Calculated results with some random noise added

{"formula": "monoclinic HfO2", "sg": "P21/c", "case": "F on O's site next to Lu on Hf's site", "xc": "approximate HSE06", "transition level above valence band (+1/0) [eV]": 0.49}